Surrogate-model predictions

According to ML-HSE06 hybrid DFT, B on In's site next to Br on O's site in InGaZnO4 in P2/m (an ordered alloy) has an E_b (Fermi level at the conduction band minimum, isolated defects minus complex) of 1.01 eV.